Q: What does ML-r²SCAN give for a-GeZnWInOx (Ge:Zn:W:In = 48:23:16:13) (remark: a learned potential made the glass)?
A: The static relative permittivity is 9.8.